Machine-learning estimates, not calculations

low quartz (SiO2), complex formed by a substitutional Be impurity at the Si site and a substitutional As impurity at the O site by ML-predicted HSE06 hybrid DFT -> association energy (positive means attraction) for neutral defects 5.24 eV
tetragonal SrTiO3 (I4/mcm), complex formed by a C interstitial defect and a substitutional Zr impurity at the Ti site by ML-HSE06 hybrid DFT -> association energy (positive means attraction) for Zr_Ti× + C_i•• -> (Zr_Ti-C_i)•• 0.03 eV
bixbyite In2O3 (Ia-3), complex formed by a substitutional Ca impurity at the In site and a substitutional Al impurity at the In site by estimated HSE06 hybrid DFT -> association energy (positive means attraction) for Al_In× + Ca_In× -> (Al_In-Ca_In)× 0.44 eV
sphalerite (ZnS), complex formed by a Cl interstitial defect and a substitutional O impurity at the S site by surrogate HSE06 hybrid DFT -> association energy (positive means attraction) for O_S× + Cl_i′ -> (O_S-Cl_i)′ 0.58 eV
sinoite (Si2N2O), complex formed by a substitutional Zn impurity at the Si site and an O-on-N antisite by ML-estimated HSE06 hybrid DFT -> association energy (positive means attraction) for O_N• + Zn_Si′′ -> (O_N-Zn_Si)′ 2.95 eV
diamond cubic Si (Fd-3m), complex formed by Cr at a substitutional site and Ag at a substitutional site by surrogate HSE06 hybrid DFT -> association energy (positive means attraction) for Ag_Si× + Cr_Si• -> (Ag_Si-Cr_Si)• 1.32 eV
HfZrO4 (Pc), Ba on Zr's site next to Sc on Zr's site, an ordered alloy by ML-predicted HSE06 hybrid DFT -> association energy (positive means attraction) for neutral defects 0.73 eV
zinc-blende ZnSe (F-43m), Li on Zn's site next to Mg on Zn's site by estimated HSE06 hybrid DFT -> association energy (positive means attraction) for n-type limit, EF = Ec 0.03 eV
ceria (CeO2) (Fm-3m), complex formed by a Fe interstitial defect and a substitutional Al impurity at the Ce site by ML-estimated HSE06 hybrid DFT -> association energy (positive means attraction) for Al_Ce′ + Fe_i•• -> (Al_Ce-Fe_i)• 1.49 eV
monoclinic HfO2, complex formed by a F interstitial defect and a substitutional Ag impurity at the Hf site by ML-estimated HSE06 hybrid DFT -> association energy (positive means attraction) for Ag_Hf× + F_i× -> (Ag_Hf-F_i)× 1.31 eV
hexagonal GaN, complex formed by a Ga interstitial and a substitutional Li impurity at the Ga site by ML-HSE06 hybrid DFT -> association energy (positive means attraction) for Li_Ga′′ + Ga_i••• -> (Li_Ga-Ga_i)• 5.58 eV
theta-Al2O3 (C2/m), La on Al's site next to a vacancy of O by surrogate HSE06 hybrid DFT -> association energy (positive means attraction) for EF = Ev + Eg/2 1.79 eV
CuAu-I ordered InGaAs2 (P-4m2), complex formed by a Be interstitial defect and a substitutional Re impurity at the In site, ordered mixed crystal by ML-HSE06 hybrid DFT -> association energy (positive means attraction) for Re_In× + Be_i•• + e⁻ -> (Re_In-Be_i)• 0.42 eV
C-type Sc2O3, complex formed by a N interstitial defect and a substitutional Y impurity at the Sc site by ML-HSE06 hybrid DFT -> association energy (positive means attraction) for Y_Sc× + N_i•• -> (Y_Sc-N_i)•• 0.2 eV
rutile TiO2 (P42/mnm), complex formed by a H interstitial defect and a substitutional S impurity at the O site by ML-estimated HSE06 hybrid DFT -> association energy (positive means attraction) for neutral defects -0.04 eV
zinc-blende CdTe, complex formed by a Ni interstitial defect and a F interstitial defect by estimated HSE06 hybrid DFT -> association energy (positive means attraction) for F_i′ + Ni_i• -> (F_i-Ni_i)× 0.5 eV